# Values estimated by a neural network for possibly hypothetical materials (not calculations)

Compound  Symmetry  Functional  Cohesive energy with spin-orbit coupling [eV/atom]
La5W11  #123  ML-r²SCAN  6.3
Zr2VPt  #40  ML-r²SCAN  5.8
Y6MgAs3Pt2  Cmc21  ML-r²SCAN  5.1
Mg6AlNiRh8  #44  ML-r²SCAN  4.3
Sc6NbTe2  P-62m  ML-r²SCAN  4.4
Sr2Al8ZnWAu4  #194  ML-r²SCAN  3.9
In14SnZn  R-3m  ML-r²SCAN  2.2
Al6ZrRu3  P3m1  ML-r²SCAN  5.1
Sr6Sb2PSe  #14  ML-r2SCAN+rVV10  3.7
Pd5AgAl6  #65  ML-r²SCAN  4.5
Co5NiMg6  #71  ML-r²SCAN  3.1
Ru15Zn2Al  C2/m  ML-r²SCAN  5.5
V4Mo3Nb  #123  ML-r²SCAN  5.3
SeS  #62  ML-r²SCAN  2.6
BiSbCl6  #5  ML-r2SCAN+rVV10  2.6
LaY3SeBr5  #38  ML-r²SCAN  4.4
Ca2Pt2Si3  #63  ML-r²SCAN  4.9
SrPt2Pd2  #139  ML-r²SCAN  4.6
BaAg2Ge  #119  ML-r²SCAN  3.2
Al3SbTe2Se  #36  ML-r2SCAN+rVV10  3.5
Ba4Mn7Zn4Ga4Rh  R3m  ML-r²SCAN  2.9
LaCoIrP2  #12  ML-r²SCAN  5.4
Li4Zn3SiS3O4  Cmce  ML-r²SCAN  4.2
YNi2Sn  P4/mmm  ML-r²SCAN  4.4